Calculated results with some random noise added

- o-HfO₂ (Pca2₁, #29), silicon-carbon pair (Si_{Hf}–C_{O}): approximate HSE06 binding energy (positive if they attract) (C_O(+1) + Si_Hf(0) → C_O–Si_Hf(+1)) 2.03 eV
- Ga1 N1, vacancy-carbon pair (V_{Ga}–C_{N}): approximate HSE06 (remark: C_N–v_Ga(0) can rearrange into a lower defect; C_N–v_Ga can rearrange into a lower defect) binding energy (positive if they attract) (C_N(0) + v_Ga(0) → C_N–v_Ga(0)) 2.5 eV